Surrogate-model predictions

crystal; space group; system; theory; result
monoclinic HfO2; -; Mg on Hf's site next to Se on O's site; surrogate HSE06; binding energy for Mg_Hf(0) + Se_O(+6) → Mg_Hf–Se_O(+6) 3.39 eV
zinc-blende SiC; -; Mn_i interstitial beside an extra, interstitial Be atom; surrogate HSE06; energy lowering upon pairing, Be_i(+2) + Mn_i(0) → Be_i–Mn_i(+2) 0.83 eV
wurtzite GaN; P63mc; Al substituting for Ga directly beside P at a site normally held by Ga; ML-estimated HSE06; binding energy when E_F lies at the conduction band's bottom 0.1 eV
θ-Al2O3; -; Nb at a site normally held by Al next to a single In atom replacing Al; ML-HSE06; binding energy (positive if they attract) (In_Al(0) + Nb_Al(-1) → In_Al–Nb_Al(-1)) 0.29 eV